Estimates for ideal, clean interfaces

surrogate r2SCAN+rVV10 gives the orthorhombic BaBr2(100)/pyrochlore Gd2Ti2O7(100) interface a work of separation (WoS) of 0.8 J m⁻².

surrogate r2SCAN+rVV10 gives the trigonal La2O2Se(01-11)/triclinic HfZrO4(101) [baddeleyite (-101)] interface a work of separation (WoS) of 1.47 J m⁻².

surrogate r2SCAN+rVV10 predicts that Fd-3m CoAl2O4(100) on Fm-3m KF(100) has a work of separation (WoS) of 0.97 J m⁻².

surrogate r2SCAN+rVV10 predicts that the hcp Os(10-10)/orthorhombic Ca3GeO(121) interface (remark: this method failed a lab check: work of separation) has a work of separation (WoS) of 2.17 J m⁻².

surrogate r2SCAN+rVV10 gives the cubic GaSb(100)/PbFCl-type NdOCl(001) interface a work of separation (WoS) of 0.21 J m⁻².

surrogate r2SCAN+rVV10 gives P6/mmm ThNi2(10-11) on P4/mmm TaRu(110) a work of separation (WoS) of 3.89 J m⁻².

surrogate r2SCAN+rVV10 gives the rhombohedral Bi(0001)/tetragonal Y2BiO2(101) interface a work of separation (WoS) of 0.58 J m⁻².

surrogate r2SCAN+rVV10 predicts that the rhombohedral Ag3AsSe3(11-20)/orthorhombic MoO3(100) interface has a work of separation (WoS) of 0.3 J m⁻².

surrogate r2SCAN+rVV10 gives R-3m SrSn2As2(0001) on P63/mmc Cr2AlC(0001) a work of separation (WoS) of 1.87 J m⁻².

surrogate r2SCAN+rVV10 gives the RuAl(110)–BeO(10−10) interface (remark: this method failed a lab check: a work of adhesion's change between two substrates) an interfacial cleavage energy of 1.01 J m⁻².

surrogate r2SCAN+rVV10 predicts that P4/nmm ZrSiS(001) on I-42m Zr3GeO8(001) (remark: this method failed a lab check: work of separation) has a work of separation (WoS) of 1.67 J m⁻².

surrogate r2SCAN+rVV10 gives the Bi(0001)–PdSi(111) interface (remark: this method has passed no lab check, and failed one on pairs that react) an interfacial cleavage energy of 1 J m⁻².

surrogate r2SCAN+rVV10 predicts that the Y(0001)–ZnWO4(010) interface (remark: this method failed a lab check: a work of adhesion's change between two substrates) has an interfacial cleavage energy of 2.76 J m⁻².

surrogate r2SCAN+rVV10 gives the tetragonal CaO2(001)/hexagonal CaAgAs(10-10) interface a work of separation (WoS) of 1.57 J m⁻².

surrogate r2SCAN+rVV10 gives the Na(110)–YVO4(100) interface (remark: this method failed a lab check: a work of adhesion's change between two substrates) an interfacial cleavage energy of 0.75 J m⁻².

surrogate r2SCAN+rVV10 predicts that the rhombohedral Y2C(0001)/A15 Cr3Si(100) interface has a work of separation (WoS) of 3.21 J m⁻².

surrogate r2SCAN+rVV10 predicts that Fm-3m Li3Sb(110) on Pbam Bi2Al4O9(100) has a work of separation (WoS) of 0.95 J m⁻².

surrogate r2SCAN+rVV10 predicts that the orthorhombic Ti6Ge5(010)/monoclinic YTaO4(001) interface (remark: this method failed a lab check: work of separation) has a work of separation (WoS) of 1.39 J m⁻².

surrogate r2SCAN+rVV10 predicts that P4/mmm NbIr(100) on Pnma BaH2(100) (remark: this method failed a lab check: work of separation) has a work of separation (WoS) of 2.51 J m⁻².

surrogate r2SCAN+rVV10 predicts that I4/mmm ZrAl3(101) on Pnnm PtGe2(110) has a work of separation (WoS) of 2.49 J m⁻².

surrogate r2SCAN+rVV10 gives the tetragonal NiSi3P4(100)/pyroxene-type BiGaO3(100) interface a work of separation (WoS) of 1.46 J m⁻².

surrogate r2SCAN+rVV10 gives the rhombohedral Ni3Se2(10-11)/cubic AlP(110) interface (remark: this method failed a lab check: work of separation) a work of separation (WoS) of 0.78 J m⁻².

surrogate r2SCAN+rVV10 predicts that P21/c Pb2O3(100) on P63mc ZnO(11-20) has a work of separation (WoS) of 0.99 J m⁻².

surrogate r2SCAN+rVV10 predicts that Pa-3 SrN2O6(100) on I4/mmm CaO2(001) has a work of separation (WoS) of 0.35 J m⁻².

surrogate r2SCAN+rVV10 gives Pm-3m PrMg(110) on P4/nmm LaOF(100) (remark: this method failed a lab check: work of separation) a work of separation (WoS) of 1.27 J m⁻².

surrogate r2SCAN+rVV10 gives the L21 Co2MnAl(110)/cubic V3Ge(110) interface a work of separation (WoS) of 4.88 J m⁻².

surrogate r2SCAN+rVV10 predicts that the hexagonal Mg(0001)/cubic Li2Se(111) interface (remark: this method failed a lab check: work of separation) has a work of separation (WoS) of 0.28 J m⁻².

surrogate r2SCAN+rVV10 predicts that the tetragonal CrO2(100)/cubic Nb3Sn(110) interface has a work of separation (WoS) of 4.54 J m⁻².

surrogate r2SCAN+rVV10 gives the cubic Laves phase ZrW2(111)/cubic Pd3Sn(111) interface a work of separation (WoS) of 4.27 J m⁻².

surrogate r2SCAN+rVV10 gives the orthorhombic BaB2Se6(001)/tetragonal Ga2AsP(112) [zincblende (110)] interface a work of separation (WoS) of 0.27 J m⁻².

surrogate r2SCAN+rVV10 predicts that the tetragonal InBi(001)/tetragonal Ti2N(110) interface has a work of separation (WoS) of 2.66 J m⁻².

surrogate r2SCAN+rVV10 predicts that P-6m2 WN(10-10) on Pm-3m PaIr3(100) has a work of separation (WoS) of 2.89 J m⁻².